Properties predicted by machine learning for real and hypothetical materials (not calculations):

Q: What does ML-r2SCAN meta-GGA give for trigonal AlCo2 in P-3m1?
A: The modulus of the electron spin polarization P(EF) is 38.6 %.

Task: estimate the ML-r2SCAN meta-GGA result for orthorhombic GaTiPt2 in Pmmn.
Answer: C11 289 GPa

Q: What does ML-r2SCAN meta-GGA give for EuDy2S4 in Pnma (remark: 4f moments left out)?
A: The maximum local moment m_max is 6.9 μB.

Q: What does ML-r2SCAN meta-GGA give for tetragonal CrUP4 in I41/acd?
A: The largest sphere-integrated spin magnetic moment is 1.88 μB.

Task: estimate the ML-r2SCAN+rVV10 result for tetragonal Bi4ZnCu3Ba2 in P-4m2.
Answer: estimated band-gap energy (incl. SOC) 0.00 eV

Task: estimate the ML-r2SCAN meta-GGA result for triclinic Cr2LiCsO4F6 in P-1.
Answer: mh* (∥ c) 15.5 m0

Task: estimate the ML-r2SCAN meta-GGA result for trigonal AlZnCu4Hf2 in P-3m1.
Answer: E_form (SOC) -0.30 eV atom⁻¹

Q: What does ML-r2SCAN meta-GGA give for tetragonal Pd4Hf4Si7 in I4/mmm?
A: The AU is 0.104.